| formula | space group | functional | visible transmittance T_vis at a film thickness of 10 nm [%] |
|---|---|---|---|
| Hf8Zr3N2 | C2/m | ML-r2SCAN | 23.4 |
| SrPt2Ag2 | I4/mmm | ML-r2SCAN | 29.7 |
| LaYMg7InBi2 | C2/m | ML-r2SCAN | 20.5 |
| Mn5SiP2 | Immm | ML-r2SCAN | 25.9 |